Compound & Symmetry & Theory & High-frequency dielectric constant ε∞ \\
\hline
Gd₄As₂N₄S₅ & P1 & ML-r2SCAN & 6.71 \\
SnBrF & P4/nmm & ML-r2SCAN & 4.85 \\
Ba₂Zn₃Se₁₂ & P1̄ & ML-HSE06 & 6.75 \\
Y₄Ni₃HfO₁₄ & R3̄m & ML-r2SCAN+U and HSE06 & 6.80 \\
Na₃PO₃S & R3c & ML-r2SCAN+U and HSE06 & 2.57 \\
MgNi₂(AsO₄)₂ & R3̄ & ML-HSE06 & 3.30 \\
BeN₂ & C2/c & ML-r2SCAN & 5.54 \\
Ge2PO3F & Ibam & ML-r2SCAN & 3.33 \\
Ba₃SnSi₂O₈ & C2 & ML-HSE06, on the structure from r2SCAN & 3.35 \\
Na₃AlCl₃F₃ & Pbam & ML-HSE06 & 2.18 \\
HfGe₇O₁₆ & P2 & ML-r2SCAN & 2.92 \\
PbMn4O8 & C2/m & ML-HSE06 & 4.89 \\